Calculated results with some random noise added

compound  space group  system  method  remark  result
diamond cubic silicon  -  sulfur–vacancy pair  approximate HSE06  the host may rearrange around v_Si(-2)  binding energy E_b (> 0 is attractive) for Fermi level at the conduction band minimum 2.68 eV
beta-silicon nitride  -  pair made of a carbon-for-nitrogen substitution and a germanium-for-silicon substitution  approximate HSE06  -  binding energy E_b (> 0 is attractive) for (C_N-Ge_Si) (q = -1) formed from C_N (q = -1) + Ge_Si (q = 0) 0.19 eV
4H-silicon carbide  P6₃mc  pair made of an aluminum-for-silicon substitution and a carbon self-interstitial  approximate HSE06  -  binding energy E_b (> 0 is attractive) for neutral pair from neutral constituents 2.1 eV
rutile germanium dioxide  P4₂/mnm  pair made of a fluorine-for-oxygen substitution and a nitrogen-for-oxygen substitution  approximate HSE06  F_O–N_O(+4) may not be converged  binding energy E_b (> 0 is attractive) for (F_O-N_O) (q = +4) formed from F_O (q = +1) + N_O (q = +3) -0.73 eV
wurtzite gallium nitride  -  pair made of a magnesium-for-gallium substitution and a missing nitrogen atom  approximate HSE06  -  binding energy E_b (> 0 is attractive) for Fermi level at the conduction band minimum 0.17 eV
zinc-blende gallium antimonide  F4̄3m  pair made of a beryllium-for-gallium substitution and a missing gallium atom  approximate HSE06  -  binding energy E_b (> 0 is attractive) for (Be_Ga-v_Ga) (q = -2) formed from Be_Ga (q = -1) + v_Ga (q = -1) -0.11 eV
bixbyite yttrium oxide  -  pair made of an aluminum-for-yttrium substitution and a missing oxygen atom  approximate HSE06  -  binding energy E_b (> 0 is attractive) for (Al_Y-v_O) (q = +2) formed from Al_Y (q = 0) + v_O (q = +2) 1.04 eV
β-gallium oxide  C2/m  pair made of a beryllium-for-gallium substitution and a nitrogen-for-oxygen substitution  approximate HSE06  Be_Ga–N_O(+4) has rearranged away from the named sites; Be_Ga–N_O(+4) may not be converged; the host may rearrange around Be_Ga–N_O(+4)  binding energy E_b (> 0 is attractive) for (Be_Ga-N_O) (q = +4) formed from Be_Ga (q = 0) + N_O (q = +4) 2.38 eV
anatase titanium dioxide  -  pair made of a niobium-for-titanium substitution and a missing titanium atom  approximate HSE06  the host may rearrange around Nb_Ti–v_Ti(+2); the host may rearrange around v_Ti(0)  binding energy E_b (> 0 is attractive) for Fermi level at the host's own trapped hole's level 0.92 eV
zinc-blende InP  F-43m  Cd on In's site next to Mg on In's site  approximate HSE06  -  binding energy E_b (> 0 is attractive) for Fermi level at the conduction band minimum -0.33 eV
wurtzite zinc oxide  -  pair made of a sulfur-for-oxygen substitution and a missing oxygen atom  approximate HSE06  -  binding energy E_b (> 0 is attractive) for (S_O-v_O) (q = 0) formed from S_O (q = 0) + v_O (q = 0) 0.5 eV
rhombohedral lanthanum aluminate  R3̄c  pair made of a magnesium-for-aluminum substitution and a missing lanthanum atom  approximate HSE06  -  binding energy E_b (> 0 is attractive) for Fermi level at the conduction band minimum -0.51 eV